Machine-learning estimates for materials that may not exist.

Q: What does ML-r2SCAN with HSE06 band edges give for MgLa on InGaAs2(110) (remark: this method failed a lab check)?
A: The Schottky barrier height for electrons is -0.1 eV.

Task: estimate the ML-r²SCAN result for a neutral S vacancy in Li5AlS4 (Pmn21) (S-rich).
Answer: E_form 4.4 eV